Estimates for ideal, clean interfaces

| compound | functional | remark | result |
|---|---|---|---|
| I4/mmm K2HgO2(001) on I-42d ZnSnP2(100) | estimated r2SCAN+rVV10 | - | separation work 0.55 J m⁻² |
| tetragonal Zr2Ni(211) deposited on kagome CoSn(10-10) | estimated r2SCAN+rVV10 | - | separation work 3.74 J m⁻² |
| hexagonal C(0001) deposited on monoclinic HfSe3(001) | estimated r2SCAN+rVV10 | this method failed a lab check: work of separation | separation work 0.26 J m⁻² |
| hexagonal CdS(0001)A deposited on rhombohedral RbLuS2(0001) | estimated r2SCAN+rVV10 | - | separation work 0.22 J m⁻² |
| CrB-type NiB(110) deposited on CsCl-type TbZn(100) | estimated r2SCAN+rVV10 | - | separation work 3.69 J m⁻² |
| Ce(001) on wolframite-type ZnWO4(010) | estimated r2SCAN+rVV10 | this method failed a lab check: a work of adhesion's change between two substrates | ideal work of separation (W_sep) 2.37 J m⁻² |
| cubic CsCl(100) deposited on tetragonal InGaP2(001) [zincblende (100)] | estimated r2SCAN+rVV10 | - | separation work 0.45 J m⁻² |
| I4/mmm Na2HgO2(110) on R-3m RbPrSe2(10-14) | estimated r2SCAN+rVV10 | - | separation work 0.58 J m⁻² |